Estimates, from a fitted model

For each compound: ML-estimated fundamental band gap [eV]; ML-estimated modulus of compression [GPa]; ML-estimated Young's modulus [gigapascals]; ML-estimated T_m [kelvin]; ML-estimated enthalpy of formation [eV/atom]
Sm2.7Eu0.3MoCl3O6: 2.8, 96, 109, 1472, -3.01
Rb2Mg3Sn2O8: 4.2, 84, 115, 1674, -2.35
Bi2Te2.88O0.12: 0.20, 36.1, 48.2, 832, -0.19
ErLaTe2O9: 3.7, 121, 136, 1639, -2.34
CsAl0.7W1.3O6: 4.2, 52, 75, 1387, -2.49
Sr0.24Pb0.76Se: 0.79, 50.1, 66, 1370, -0.90
monoclinic Sb8Mn5S17 (C2/c): 1.3, 26.8, 31.3, 922, -0.54
CsLu7S10.56Se0.44: 2.1, 59, 75, 1982, -2.23
Te0.2Ir0.58Se1.8Br0.36: 1.1, 44.4, 62, 1094, -0.37
CuGeH2Se4: 1.6, 30.9, 40.8, 682, -0.22
Tl0.8In0.9Sn0.1Se2: 1.7, 24.4, 33.3, 939, -0.56
Si0.8Sn0.2O2: 6.0, 81, 124, 1540, -2.87
Cd0.2Ga0.6Sb0.8Te0.4: 0.72, 43.6, 59, 893, -0.26
CaCd1.95Zn0.05P2: 1.6, 64, 93, 1347, -0.70
SnSe0.79S0.21: 0.9, 34.5, 46.8, 1035, -0.47
RbV2I3O13: 2.3, 31.9, 51, 768, -1.23
Bi2Sb6Cl2O11: 2.7, 41.6, 58, 987, -1.39
Cu3Bi4P6O24: 2.7, 71, 100, 1304, -1.98
BiI0.27Br0.73: 0.20, 19.7, 19.7, 627, -0.45
CaInSeCl: 1.9, 30.9, 39.4, 1015, -1.64
Ba0.12Pb0.88Se: 0.50, 49.6, 65, 1299, -0.68
Tb0.7Nd0.3N: 1.3, 163, 241, 2510, -1.77
CsEuPSe4: 2.0, 17.9, 23.3, 1009, -1.22
Sn0.3Ge0.7Se: 1.0, 35.2, 40.7, 820, -0.34